Surrogate-model predictions

With ML-HSE06, we obtain for Ca occupying one Hf site and one Fe atom in place of a host Hf atom on neighbouring sites in monoclinic HfO2 (P21/c) (remark: shallow levels aren't counted) a CBM-referenced depth of ε(-2/-3) of 3.89 eV.